# Estimates from a network trained on simulations for materials that may not exist (not first-principles results)

## SrMgSbF (P4/nmm), Li on Mg's site
ML-HSE06 results
remark: further charges may be stable
acceptor ionization energy (0/-1): 0.0 eV

## tetragonal TiPbO3 (I4/m), Al_Ti center
ML-r2SCAN with HSE06 band edges results
remark: further charges may be stable
acceptor ionization energy (0/-1): 0.7 eV

## Dy2OS2 (P21/c), Ni on Dy's site
ML-r2SCAN with HSE06 band edges results
remark: further charges may be stable; 4f levels left out
acceptor ionization energy (0/-1): 0.6 eV

## BaBi2O4 (C2/m), Ni on Bi's site
ML-HSE06 results
remark: further charges may be stable
acceptor ionization energy (0/-1): 1.6 eV

## rhombohedral Al3GaO6 (R-3), Mg_Ga center
ML-DD-RSH-CAM results
remark: further charges may be stable
acceptor ionization energy (0/-1): 2.2 eV

## rhombohedral WS2 (R3m), vanadium dopant on a W site
ML-r2SCAN+rVV10 with HSE06 band edges results
remark: further charges may be stable
acceptor ionization energy (0/-1): 0.1 eV

## Na2Sn2O3 (I213), Fe on Sn's site
ML-HSE06 results
remark: further charges may be stable
acceptor ionization energy (0/-1): 1.2 eV

## Y2Zr24O51 (Pmm2), Co on Zr's site
ML-HSE06 results
remark: further charges may be stable
acceptor ionization energy (0/-1): 0.9 eV

## triclinic Zr3HfO8 (P1), Al_Zr center
ML-HSE06 results
remark: further charges may be stable
acceptor ionization energy (0/-1): 1.0 eV

## CuMg12BS14 (P1), Cu on S's site
ML-DD-RSH-CAM results
remark: further charges may be stable
acceptor ionization energy (0/-1): 3.6 eV

## cubic Cr4GaCuSe8 (F-43m), Ga_Cu center
ML-HSE06 results
remark: further charges may be stable
acceptor ionization energy (0/-1): 1.3 eV

## monoclinic GaCdAgTe3 (Cm), Vac_Te center
ML-HSE06 results
remark: further charges may be stable
acceptor ionization energy (0/-1): 0.6 eV

## Ba5Pt2O9 (P321), Cl on O's site
ML-HSE06 results
remark: further charges may be stable
acceptor ionization energy (0/-1): 1.8 eV

## monoclinic SiS2 (P21/c), N_S center
ML-DD-RSH-CAM results
remark: further charges may be stable
acceptor ionization energy (0/-1): 1.8 eV

## cubic Sc2O3 (Ia-3), N_O center
ML-r2SCAN with HSE06 band edges results
remark: further charges may be stable
acceptor ionization energy (0/-1): 2.2 eV

## cubic AuCa2Sb (Fm-3m), Ge_Sb center
ML-HSE06 results
remark: further charges may be stable
acceptor ionization energy (0/-1): 0.0 eV

## Ba3(BO3)P (P63/mmc), Si on B's site
ML-r2SCAN with HSE06 band edges results
remark: further charges may be stable
acceptor ionization energy (0/-1): 1.1 eV

## monoclinic Al4SrO7 (C2/c), Sc_Sr center
ML-r2SCAN with HSE06 band edges results
remark: further charges may be stable
acceptor ionization energy (0/-1): 5.8 eV

## rhombohedral Be2TeSe (R3m), Vac_Be center
ML-HSE06 results
remark: further charges may be stable
acceptor ionization energy (0/-1): 0.3 eV

## Ca2Ge7O16 (R-3), Ca on Ge's site
ML-HSE06 results
remark: further charges may be stable
acceptor ionization energy (0/-1): 1.3 eV

## orthorhombic Cu8GeS6 (Pna21), Sb_Ge center
ML-HSE06 results
remark: further charges may be stable
acceptor ionization energy (0/-1): 1.1 eV

## monoclinic HgCu2SiTe2S2 (C2), Fe_Te center
ML-DD-RSH-CAM results
remark: further charges may be stable
acceptor ionization energy (0/-1): 0.8 eV

## monoclinic InAgTeSe (Cc), Mg_In center
ML-r2SCAN+rVV10 with HSE06 band edges results
remark: further charges may be stable
acceptor ionization energy (0/-1): 0.0 eV

## NaBi3S5 (P312), N on S's site
ML-DD-RSH-CAM results
remark: further charges may be stable
acceptor ionization energy (0/-1): 0.4 eV